Rough figures, taken from calculations and perturbed at random

- 4H-SiC (P63mc), S on C's site next to interstitial F: approximate hybrid DFT (HSE06) transition level below conduction band (+1/0) 0.36 eV
- HfO2 (Pca21), C on O's site: approximate hybrid DFT (HSE06) transition level above valence band (+1/-1) 2.83 eV
- GaN (P6$_3$mc), Hf diffusing interstitially, wurtzite, charge state +2: approximate hybrid DFT (HSE06) (remark: In r2SCAN a form with the displaced host atom further from the guest, or the host further rearranged, lies up to 0.1 eV below the lowest compact form) migration barrier (within the (0 0 1) plane) 2.11 eV